Values estimated by a neural network for known or invented materials (not first-principles results):

Q: What does ML-DFT-r2SCAN give for Zr2AlSr3O9 (P4/mmm)?
A: The percentage of solar radiation absorbed by an opaque slab is 82 %.

Task: estimate the ML-DFT-r2SCAN result for PTh5Mo6 (Immm).
Answer: percentage of solar radiation absorbed by an opaque slab 37 %

Q: What does ML-DFT-r2SCAN give for Cu2RuV8 (Immm)?
A: The percentage of solar radiation absorbed by an opaque slab is 36 %.

Task: estimate the ML-DFT-r2SCAN result for Zn3MgPt4La2 (P-4m2).
Answer: percentage of solar radiation absorbed by an opaque slab 38 %

Q: What does ML-DFT-r2SCAN give for Ga20In30La2Ba3 (Pmm2)?
A: The percentage of solar radiation absorbed by an opaque slab is 24 %.

Q: What does ML-DFT-r2SCAN give for CuCoSi (Pnma)?
A: The percentage of solar radiation absorbed by an opaque slab is 44 %.

Task: estimate the ML-DFT-r2SCAN result for La3CuSi4Sn3Pt2 (P-4m2).
Answer: percentage of solar radiation absorbed by an opaque slab 42 %

Task: estimate the ML-r2SCAN+rVV10 result for Sr2ZnCl (Cmcm).
Answer: percentage of solar radiation absorbed by an opaque slab 46 %

Q: What does ML-DFT-r2SCAN give for Ba2HoGa4Sn (Cmmm)?
A: The percentage of solar radiation absorbed by an opaque slab is 46 %.

Task: estimate the ML-DFT-r2SCAN result for RhLa4S3 (Cmmm).
Answer: percentage of solar radiation absorbed by an opaque slab 59 %

Q: What does ML-DFT-r2SCAN give for WVMn2Ti2Y2 (Fm-3m)?
A: The percentage of solar radiation absorbed by an opaque slab is 44 %.

Q: What does ML-DFT-r2SCAN give for La4ZnHf5 (P4/mmm)?
A: The percentage of solar radiation absorbed by an opaque slab is 36 %.

Task: estimate the ML-r2SCAN+rVV10 result for Sn2Se (P4/nmm).
Answer: percentage of solar radiation absorbed by an opaque slab 39 %

Q: What does ML-DFT-r2SCAN give for PdSr2Ge2 (C2/m)?
A: The percentage of solar radiation absorbed by an opaque slab is 55 %.

Task: estimate the ML-DFT-r2SCAN result for Zn4Ca5 (C2/m).
Answer: percentage of solar radiation absorbed by an opaque slab 25 %

Task: estimate the ML-DFT-r2SCAN result for PdNi3GaZn (Fm-3m).
Answer: percentage of solar radiation absorbed by an opaque slab 36 %

Q: What does ML-DFT-r2SCAN give for ZnPd2Zr (Fm-3m)?
A: The percentage of solar radiation absorbed by an opaque slab is 41 %.

Q: What does ML-DFT-r2SCAN give for Au6Ba3Si2P4 (Immm)?
A: The percentage of solar radiation absorbed by an opaque slab is 54 %.

Q: What does ML-DFT-r2SCAN give for Y5Ga2Sb (I4/mcm)?
A: The percentage of solar radiation absorbed by an opaque slab is 49 %.

Q: What does ML-r2SCAN+rVV10 give for IrLaAs2 (Cmmm)?
A: The percentage of solar radiation absorbed by an opaque slab is 53 %.

Task: estimate the ML-DFT-r2SCAN result for TaV2Ga2 (C2/m).
Answer: percentage of solar radiation absorbed by an opaque slab 43 %

Task: estimate the ML-DFT-r2SCAN result for Sc6TiIn (P4/mmm).
Answer: percentage of solar radiation absorbed by an opaque slab 44 %

Task: estimate the ML-DFT-r2SCAN result for PdNi2Tm5 (P-42m).
Answer: percentage of solar radiation absorbed by an opaque slab 40 %

Task: estimate the ML-DFT-r2SCAN result for Gd2Ni3 (Cmce).
Answer: percentage of solar radiation absorbed by an opaque slab 40 %

Task: estimate the ML-DFT-r2SCAN result for TaAlB (Cmcm).
Answer: percentage of solar radiation absorbed by an opaque slab 49 %

Task: estimate the ML-DFT-r2SCAN result for AlMgSr (Imma).
Answer: percentage of solar radiation absorbed by an opaque slab 32 %

Task: estimate the ML-DFT-r2SCAN result for Ga3Rh9Y3P2 (P-62m).
Answer: percentage of solar radiation absorbed by an opaque slab 44 %

Task: estimate the ML-DFT-r2SCAN result for AgIn2Zn7Ba5Sb4 (C2/m).
Answer: percentage of solar radiation absorbed by an opaque slab 51 %

Q: What does ML-DFT-r2SCAN give for Cu2NiW (P4/nmm)?
A: The percentage of solar radiation absorbed by an opaque slab is 34 %.

Task: estimate the ML-DFT-r2SCAN result for ZrIr2Al2 (Immm).
Answer: percentage of solar radiation absorbed by an opaque slab 44 %

Q: What does ML-DFT-r2SCAN give for AlCuIrSc (F-43m)?
A: The percentage of solar radiation absorbed by an opaque slab is 42 %.

Q: What does ML-DFT-r2SCAN give for Sb7In3 (C2/m)?
A: The percentage of solar radiation absorbed by an opaque slab is 31 %.